## tetragonal Bi₄CuLa₂ [P4̄m2]
ML-r2SCAN+rVV10 results
atomisation energy per atom: 4.05 eV/atom